Machine-learning estimates, not calculations

Formula & Method & Remark & Interfacial work of separation [J/m²] \\
\hline
P63/mmc Tb(0001) on Ibam V6Si5(010) & ML-predicted r2SCAN+rVV10 & - & 3.5 \\
TiSe (101̄0) on an YSi (111) substrate & ML-predicted r2SCAN+rVV10 & - & 1.2 \\
NbSb₂ (101̄) on an YRh₂ (111) substrate & ML-predicted r2SCAN+rVV10 & - & 2.5 \\
BeAl₂O₄ (010) on a LuNiSb (110) substrate & ML-predicted r2SCAN+rVV10 & - & 1.1 \\
Nb₃Pt (110) on a trigonal SiO₂ (101̄0) substrate & ML-predicted r2SCAN+rVV10 & this method failed a lab check: work of separation & 3.3 \\
Y₂C₃ (100) on a KMnF₃ (100) substrate & ML-predicted r2SCAN+rVV10 & this method failed a lab check: work of separation & 2.1 \\
P63/mmc Mg(0001) on P3221 CaIr2P2(0001) & ML-predicted r2SCAN+rVV10 & this method failed a lab check: work of separation & 1.9 \\
MgSb₂O₆ (100) on a BaSe (100) substrate & ML-predicted r2SCAN+rVV10 & - & 0.8 \\
IrGe (101) on a CaAgP (101̄0) substrate & ML-predicted r2SCAN+rVV10 & this method failed a lab check: work of separation & 2.2 \\
Sr₂Nb₅O₉ (001) on a Rb₂Se (111) substrate & ML-predicted r2SCAN+rVV10 & this method failed a lab check: work of separation & 0.4 \\
PbF₄ (001) on a cubic HfO₂ (111) substrate & ML-predicted r2SCAN+rVV10 & - & 0.7 \\
PtGe (101) on an YPd₃ (110) substrate & ML-predicted r2SCAN+rVV10 & - & 2.9 \\
Ge (111) on a KI (100) substrate & ML-predicted r2SCAN+rVV10 & - & 0.4 \\
Ni₂In₃ (0001) on a TaN (101̄0) [P6̄m2] substrate & ML-predicted r2SCAN+rVV10 & - & 1.2 \\
CdSnAs₂ (110) on an InGaAs₂ (100) [zincblende (110)] substrate & ML-predicted r2SCAN+rVV10 & - & 1.4 \\
Re(0001) on SrO(110) (rock salt structure) & ML-predicted r2SCAN+rVV10 & this method failed a lab check: a work of adhesion's change between two substrates & 1.4 \\
Pt (110) on a PbZrO₃ (100) substrate & ML-predicted r2SCAN+rVV10 & this method failed a lab check: work of separation & 1.3 \\
TiAlN₂ (001) [rock salt (100)] on a CaTi₂O₄ (010) substrate & ML-predicted r2SCAN+rVV10 & - & 2.5 \\
hexagonal Co (101̄0) on a CaO (100) substrate & ML-predicted r2SCAN+rVV10 & this method failed a lab check: work of separation & 1.1 \\
Pd₂B (101) on a LaBO₃ (100) substrate & ML-predicted r2SCAN+rVV10 & this method failed a lab check: work of separation & 0.8 \\
Im-3m Nb(110) on I4/mcm Ta5Ge3(110) & ML-predicted r2SCAN+rVV10 & - & 4.4 \\
Ir (110) on a V₂B₃ (010) substrate & ML-predicted r2SCAN+rVV10 & - & 5.7 \\
LaB₆ (111) on an YPt₃ (111) substrate & ML-predicted r2SCAN+rVV10 & - & 3.9 \\
Cmcm CaTi2O4(001) on Pm-3m CsCl(110) & ML-predicted r2SCAN+rVV10 & this method failed a lab check: work of separation & 0.6 \\
HfMo₂ (100) on a rhombohedral LaAlO₃ (011̄2) substrate & ML-predicted r2SCAN+rVV10 & this method failed a lab check: work of separation & 2.8 \\
Hf₂S (0001) on a TbHg (100) substrate & ML-predicted r2SCAN+rVV10 & - & 3.2 \\
TiAl (101) on a hexagonal CdSe (101̄0) substrate & ML-predicted r2SCAN+rVV10 & this method failed a lab check: work of separation & 1.4 \\
Fm-3m Rh2P(111) on P-3m1 Ni2In3(0001) & ML-predicted r2SCAN+rVV10 & - & 2.2 \\
P63mc AlN(10-10) on C2/c BiVO4(110) & ML-predicted r2SCAN+rVV10 & - & 1.5 \\
TaSi₂ (101̄1) on a Ni (100) substrate & ML-predicted r2SCAN+rVV10 & - & 5 \\
Pd₂Si (101̄0) on a NbSb₂ (001) substrate & ML-predicted r2SCAN+rVV10 & - & 3 \\
TaMoN (001) on a Ta₃Al₂C (100) substrate & ML-predicted r2SCAN+rVV10 & - & 3.3 \\